orthorhombic Na2PtO2 (011) on top of hexagonal AlN (0001)A, fit 2; ML-r2SCAN+rVV10 (remark: this method failed a lab check); work of separation 2.26 J/m²
GaP0.5625As0.4375/In0.375Al0.625P0.9375Sb0.0625 heterojunction, coherently strained to (001)-oriented GaAs; ML-HSE06 + SOC (remark: this method failed a lab check); hole barrier from the first layer into the second 0.37 eV
cubic GeTe (110) on top of cubic K2PtCl6 (110); ML-r2SCAN+rVV10 (remark: this method failed a lab check); work of separation 0.29 J/m²
La5Sc4Si4 (No. 8); ML-r2SCAN meta-GGA; bulk modulus 55 GPa
InAl3Sb4 (P21/c), interstitial Al, in the growth that favours it most; ML-r2SCAN with HSE06 band edges (remark: further charges may be stable); formation energy with Fermi level in mid gap 2.50 eV
O6PdSi2 (No. 59); ML-HSE06 hybrid DFT; electronic permittivity 3.54
δ-Ni2Si (100) deposited on tetragonal Rb2HgO2 (001); ML-r2SCAN+rVV10 with HSE06 band edges (remark: this method failed a lab check); electron barrier 1.27 eV
InSi7Ti4 (No. 24), Si_i diffusion, path: the easiest; ML-r2SCAN on a learned potential's paths; migration barrier 0.43 eV
NiP4Si3 (No. 121), (213) slab; ML-r2SCAN meta-GGA; surface energy 0.99 J/m²
GaAs/GaP0.25As0.75 heterojunction, coherently strained to (110)-oriented Ge; ML-HSE06 + SOC (remark: this method failed a lab check); electron barrier from the first layer into the second 0.08 eV
cubic TaN (100) deposited on cubic KZnF3 (100); ML-r2SCAN+rVV10 with HSE06 band edges (remark: this method failed a lab check); electron barrier 0.87 eV
bilayer PtSe; ML-r2SCAN+rVV10 (remark: this method failed a lab check); work of separation 0.582 J/m²